AgH6LiZr4 [P3m1, No. 156] by ML-HSE06 → predicted bandgap energy 0.00 eV
HfInO11STb3 [Pbca, No. 61] by ML-HSE06 (remark: 4f levels left out) → predicted bandgap energy 5.17 eV
BiAsMnO6 [P42nm] by ML-HSE06 → predicted bandgap energy 0.51 eV
Cr3LaS4 [P3m1, No. 156] by ML-HSEsol → predicted bandgap energy 0.34 eV
AgBF4 [Cmcm, No. 63] by ML-HSE06 → predicted bandgap energy 5.06 eV
F7Nb3 [I4/mmm, No. 139] by ML-HSE06 → predicted bandgap energy 1.51 eV
Br7ClMn3 [P3m1, No. 156] by ML-HSE06 → predicted bandgap energy 0.00 eV
LiRbBa4O5 [R-3] by ML-HSE06 → predicted bandgap energy 3.55 eV
O16Sr3Te2Ti3Y2 [P-1, No. 2] by ML-HSE06 → predicted bandgap energy 3.58 eV
Al3BaLu5N20OSi9 [P1, No. 1] by ML-DD-RSH-CAM → predicted bandgap energy 4.93 eV
Br8Eu6I9Pr2 [P21/m, No. 11] by ML-HSE06 (remark: 4f levels left out) → predicted bandgap energy 2.21 eV
As2Pd8Se [C2/m, No. 12] by ML-HSE06 → predicted bandgap energy 0.00 eV
Ce4O8SSc4Se3 [P4mm, No. 99] by ML-HSE06 → predicted bandgap energy 2.42 eV
Ac2Cs3LaO6 [C2/m, No. 12] by ML-HSE06 → predicted bandgap energy 3.82 eV
N4Na2TiU [P2/m, No. 10] by ML-HSE06 → predicted bandgap energy 1.94 eV
As4Hf2TiZr [P2/m, No. 10] by ML-HSE06 → predicted bandgap energy 0.00 eV
Ca2CoO6Te [P-1, No. 2] by ML-HSE06 → predicted bandgap energy 3.44 eV
CdH16C8S2IN7 [P1, No. 1] by ML-DD-r²SCANH with spin-orbit coupling → predicted bandgap energy 6.18 eV
MoO8Sr2W [I-4, No. 82] by ML-HSE06 → predicted bandgap energy 5.14 eV
Sr2Ca2TaIn2SbO12 [P1] by an ML model of an optimally tuned hybrid with spin-orbit coupling → predicted bandgap energy 5.61 eV
GeHf2P3S12 [P1, No. 1] by ML-HSE06 → predicted bandgap energy 1.53 eV
La2Mg4Pd3Ti [P-4m2, No. 115] by ML-HSE06 → predicted bandgap energy 0.00 eV
Br6Ca2CdO3Pb3 [P-1, No. 2] by ML-HSE06 → predicted bandgap energy 3.76 eV
Li2Ni3O14P4 [C2, No. 5] by ML-HSE06 → predicted bandgap energy 5.41 eV